crystal  method  remark  ε(0)
melt-quenched amorphous Al0.38Hf0.37Mg0.25OxNy (N/(N+O) = 0.5)  ML-r²SCAN  a learned potential made the glass  15.3
melt-quenched amorphous ZrO2-La2O3-SiO2 (32.3 mol% SiO2 and 19.8 mol% La2O3, balance ZrO2)  ML-r²SCAN  a learned potential made the glass  18.1